Machine-learning estimates, not calculations

hexagonal Zr(0001)/cubic ZrN(100) interface | ML-predicted r²SCAN+rVV10 | interfacial work of separation 2.97 J m⁻²
Pnnm Pd2B(010) on Fm-3m Mg2Si(110) | ML-predicted r²SCAN+rVV10 (remark: this method failed a lab check: work of separation) | interfacial work of separation 2.67 J m⁻²
monoclinic BiVO4(010)/tetragonal HfO2(100) interface | ML-predicted r²SCAN+rVV10 | interfacial work of separation 1.31 J m⁻²
hexagonal Pm(0001)/Td-TaIrTe4(001) interface | ML-predicted r²SCAN+rVV10 | interfacial work of separation 1.96 J m⁻²
orthorhombic Ta3S2(010)/trigonal SrMg2Bi2(10-11) interface | ML-predicted r²SCAN+rVV10 (remark: this method failed a lab check: work of separation) | interfacial work of separation 0.56 J m⁻²
L10 NbIr(110)/η′-Cu6Sn5(001) interface | ML-predicted r²SCAN+rVV10 | interfacial work of separation 3.26 J m⁻²
CrB-type NiB(111)/wurtz-stannite Cu2MgSiS4(010) interface | ML-predicted r²SCAN+rVV10 (remark: this method failed a lab check: work of separation) | interfacial work of separation 0.92 J m⁻²
CsCl-type ThTe(110)/orthorhombic PtSi(100) interface | ML-predicted r²SCAN+rVV10 | interfacial work of separation 2.42 J m⁻²
hexagonal Ru(0001)/B2 VTc(111) interface | ML-predicted r²SCAN+rVV10 | interfacial work of separation 5.24 J m⁻²
C15 LuIr2(100)/tetragonal TiAl3(001) interface | ML-predicted r²SCAN+rVV10 | interfacial work of separation 4.67 J m⁻²
α-Nd2S3(101)/tetragonal AlInAs2(112) [zincblende (110)] interface | ML-predicted r²SCAN+rVV10 | interfacial work of separation 0.56 J m⁻²
rhombohedral Bi4Se3(0001)/CsCl-type PrHg(110) interface | ML-predicted r²SCAN+rVV10 | interfacial work of separation 1.63 J m⁻²
AlB2-type YSi2(11-20)/orthorhombic Ag2BaSnS4(010) interface | ML-predicted r²SCAN+rVV10 (remark: this method failed a lab check: work of separation) | interfacial work of separation 0.63 J m⁻²
P-3m1 Ta2C(01-11) on Fm-3m LiBr(100) | ML-predicted r²SCAN+rVV10 (remark: this method failed a lab check: work of separation) | interfacial work of separation 0.55 J m⁻²
R-3 In6WO12(0001) on R-3m KLaTe2(01-12) | ML-predicted r²SCAN+rVV10 | interfacial work of separation 0.96 J m⁻²
Pnma NiGe(001) on P4/mmm MnGa(001) | ML-predicted r²SCAN+rVV10 | interfacial work of separation 3.23 J m⁻²
Pt(111)/rock salt-structured VN(110) | ML-predicted r²SCAN+rVV10 (remark: this method has passed no lab check, and failed one on pairs that react) | interfacial work of separation 3.41 J m⁻²
hexagonal Pt2Si3(0001)/rhombohedral Ba2NF(0001) interface | ML-predicted r²SCAN+rVV10 (remark: this method failed a lab check: work of separation) | interfacial work of separation 1.14 J m⁻²
P6222 NbSi2(0001) on Cmcm HfGe2(021) | ML-predicted r²SCAN+rVV10 | interfacial work of separation 2.29 J m⁻²
fcc Co(110)/monoclinic TiS3(001) interface | ML-predicted r²SCAN+rVV10 (remark: this method failed a lab check: work of separation) | interfacial work of separation 2.28 J m⁻²
monoclinic Nb2Se3(10-1)/orthorhombic CaCl2(100) interface | ML-predicted r²SCAN+rVV10 (remark: this method failed a lab check: work of separation) | interfacial work of separation 0.22 J m⁻²
P-6m2 MoP(10-11) on P6/mmm YGa2(0001) | ML-predicted r²SCAN+rVV10 | interfacial work of separation 2.97 J m⁻²
trigonal Ta2C(10-10)/rhombohedral PdCoO2(0001) interface | ML-predicted r²SCAN+rVV10 | interfacial work of separation 6.61 J m⁻²
α-Al(100)/rhombohedral NiS(10-11) interface | ML-predicted r²SCAN+rVV10 | interfacial work of separation 2.04 J m⁻²
P63/mmc Hf2S(10-12) on Cmcm ScSi(111) | ML-predicted r²SCAN+rVV10 | interfacial work of separation 2.69 J m⁻²
Fm-3m LaS(100) on I4/mmm Ca4Sb2O(001) | ML-predicted r²SCAN+rVV10 (remark: this method failed a lab check: work of separation) | interfacial work of separation 0.59 J m⁻²
orthorhombic Sr2SnS4(010)/orthorhombic BaZnF4(010) interface | ML-predicted r²SCAN+rVV10 | interfacial work of separation 0.58 J m⁻²
CsCl-type SmRh(110)/rhombohedral Ni3C(01-12) interface | ML-predicted r²SCAN+rVV10 | interfacial work of separation 3.47 J m⁻²
Pnma PdSi(101) on Ibam Ti6Ge5(010) | ML-predicted r²SCAN+rVV10 | interfacial work of separation 2.8 J m⁻²
orthorhombic SrSn(111)/orthorhombic HfSi(110) interface | ML-predicted r²SCAN+rVV10 | interfacial work of separation 1.56 J m⁻²
rhombohedral BiI3(01-12)/cubic Si(110) interface | ML-predicted r²SCAN+rVV10 | interfacial work of separation 1.12 J m⁻²
Ru(0001) on MgCO3(10−14) (calcite structure) | ML-predicted r²SCAN+rVV10 (remark: this method failed a lab check: a work of adhesion's change between two substrates) | interfacial work of separation 0.7 J m⁻²